Estimated by a model fitted to DFT

Mn5Si3-type Y$_{5}$Si$_{3}$(10-10) deposited on rhombohedral MoB$_{2}$(10-11)
functional: ML-r2SCAN+rVV10
work of separation: 4.02 J/m²